Predictions of a model fitted to DFT for real and hypothetical materials (not simulated directly).

With ML-r²SCAN, we obtain for amorphous SiO2/HfO2 with a mixed-oxide dipole layer (75% P, 25% Ti) (remark: a learned potential made the glass; this method failed a lab check; the HfO2 is largely crystalline) a ΔVT of -0.424 V. With ML-r²SCAN, we obtain for Hf2TaRh5 [#55] an estimated E_gap of 0.00 eV.